Learned estimates of DFT results for known or invented materials

Within ML-r2SCAN, Pt3In on diamond(001) is found to have an interface energy of 4.26 J/m².

cadmium aluminum selenide (Fd-3m, #227) was studied in ML-r2SCAN, where its hole mass equals 0.83 m_e.

PdSeS (P2₁2₁2₁, #19) was studied in ML-r2SCAN+rVV10, where its mean lattice thermal conductivity with one isotope of each element at 300 K by the Boltzmann equation in r2SCAN equals 13.7 W/(m K).

Within ML-r2SCAN+rVV10, a-CaO–Al₂O₃ (69.3 mol% CaO, 30.7 mol% Al₂O₃) (remark: a learned potential made the glass) is found to have a formation energy of -3.25 eV/atom.

Within ML-r2SCAN, a neutral N vacancy (VN) in HfMo₃N₆ (P6₃/mcm, #193) (nitrogen chemical potential at its upper limit) is found to have a formation energy of 0.42 eV.

Within ML-r2SCAN+rVV10, the (001) BiPSe₃ surface (P-1, #2) (from the bulk band edges) is found to have an ionization energy of 5.71 eV.

Within ML-r2SCAN, Sr3ZrFe2Ni2Sb15 (Cmce) is found to have a formation energy of -0.40 eV per atom.

a-Ga₁₉Si₁₅Te₈Se₅₈ (at.%) was studied in ML-r2SCAN+rVV10 (remark: a learned potential made the glass), where its formation energy equals -0.42 eV/atom.